Q: What does ML-r²SCAN give for LiHg2AlTe4 (I-42m, #121)?
A: The shear modulus is 14.0 GPa.

Q: What does ML-r²SCAN give for Y2GaGe2 (Immm)?
A: The shear modulus is 47.0 GPa.

Task: estimate the ML-r²SCAN result for LiLu(CO3)2 (R-3, #148).
Answer: shear modulus 39.0 GPa

Task: estimate the ML-r²SCAN result for Nb3La (Pm-3n, #223).
Answer: shear modulus 21.5 GPa

Task: estimate the ML-r²SCAN result for TiMo4Al3 (Im-3m, #229).
Answer: shear modulus 53 GPa

Q: What does ML-r2SCAN+rVV10 give for Pd2Si3S6 (P-1, #2)?
A: The shear modulus is 15.3 GPa.

Q: What does ML-r²SCAN give for HfCoB (Pmmn, #59)?
A: The shear modulus is 141 GPa.

Q: What does ML-r²SCAN give for PdAlRe2N4 (P-6m2, #187)?
A: The shear modulus is 154 GPa.

Task: estimate the ML-r²SCAN result for Sr3Tc2O8 (R-3m, #166).
Answer: shear modulus 31.5 GPa

Task: estimate the ML-r²SCAN result for LiInFeCuPt2 (P4/nmm, #129).
Answer: shear modulus 44.5 GPa

Task: estimate the ML-r2SCAN+U result for Li2SnMoO6 (R3).
Answer: shear modulus 68 GPa

Q: What does ML-r2SCAN+rVV10 give for MoB2S4 (P-6)?
A: The shear modulus is 38.8 GPa.